Properties predicted by machine learning for real and hypothetical materials (not calculations)

Task: estimate the ML-DFT-HSE06 result for gallium-arsenic-sulfur glass (17 at.% Ga, 19 at.% As and 64 at.% S) (remark: a learned potential made the glass).
Answer: estimated band gap excluding tail states 2.44 eV

Task: estimate the ML-DFT-r2SCAN result for the WRh2Cu(013) surface (Pmmn).
Answer: work function φ 4.87 eV

Task: estimate the ML-r²SCAN on a learned potential's paths result for vacancy-mediated O self-diffusion in MnSn2TaO8 (Cmmm) (ion charge: -2, path: the easiest).
Answer: migration energy barrier 1.11 eV

Task: estimate the ML-DFT-r2SCAN result for a dilute Pd solute in Ag (Fm-3m).
Answer: E_sol relative to the pure solute element -0.22 eV